Surrogate-model predictions

formula, symmetry, case, theory, result
zinc-blende GaSb, -, "Ba_int, q = +2", ML-r2SCAN, energy barrier for diffusion (excluding formation) 1.31 eV
wurtzite AlN, P63mc, Ge_Al-Co_i pair, ML-HSE06, pair binding energy (Ge_Al(+1) + Co_i(+1) → Ge_Al–Co_i(+2)) -0.63 eV